Surrogate-model predictions

Q: What does estimated r2SCAN+rVV10 give for strontium(0001) on top of tin selenide (010) [Cmcm] (remark: this method failed a lab check: work of separation)?
A: The work of separation per unit area is 1.09 J m-2.

Q: What does estimated r2SCAN+rVV10 give for Mn₂Au(110) on top of tantalum(110)?
A: The work of separation per unit area is 3.87 J m-2.

Task: estimate the estimated r2SCAN+rVV10 result for Ir₃Si(101) on top of Co₂FeAl(111).
Answer: work of separation per unit area 4.17 J m-2

Q: What does estimated r2SCAN+rVV10 give for P213 CoSi(100) on P-3m1 SnS2(0001) (remark: this method failed a lab check: work of separation)?
A: The work of separation per unit area is 1.01 J m-2.

Q: What does estimated r2SCAN+rVV10 give for Gd₂BiO₂(001) on top of potassium iodide (110) (remark: this method failed a lab check: work of separation)?
A: The work of separation per unit area is 0.78 J m-2.

Task: estimate the estimated r2SCAN+rVV10 result for the lithium gallate (010)–molybdenum(110) interface (remark: this method failed a lab check: a work of adhesion's change between two substrates).
Answer: interface separation energy 2.14 J m-2

Q: What does estimated r2SCAN+rVV10 give for P-62m Pd2Si(10-10) on Cmcm CaSO4(100) (remark: this method failed a lab check: work of separation)?
A: The work of separation per unit area is 0.53 J m-2.

Task: estimate the estimated r2SCAN+rVV10 result for platinum manganese (101) on top of diiridium phosphide (110).
Answer: work of separation per unit area 3.62 J m-2

Q: What does estimated r2SCAN+rVV10 give for P42/mnm SnO2(101) on P3121 Te(10-10)?
A: The work of separation per unit area is 0.46 J m-2.

Q: What does estimated r2SCAN+rVV10 give for AuZn(100) on top of lithium iodide (100) (remark: this method failed a lab check: work of separation)?
A: The work of separation per unit area is 0.45 J m-2.

Q: What does estimated r2SCAN+rVV10 give for Fe₃Al₂Si₄(010) on top of scandium niobate (110) (remark: this method failed a lab check: work of separation)?
A: The work of separation per unit area is 1.62 J m-2.

Q: What does estimated r2SCAN+rVV10 give for the lithium metasilicate (100)–niobium(110) interface (remark: this method failed a lab check: a work of adhesion's change between two substrates)?
A: The interface separation energy is 0.74 J m-2.